# Surrogate-model predictions for known or invented materials (not simulated directly)

We ran ML-r2SCAN on U2AlBi3O12 [Pbcn] and found that its predicted VBM–CBM gap is 2.0 eV.
When trigonal Ta2C(0001) with a D03 Fe3Al(111) overlayer, coincidence cell 2 is calculated with ML-r2SCAN+rVV10 (remark: this method failed a lab check), the ideal work of separation (W_sep) is 4.6 J/m².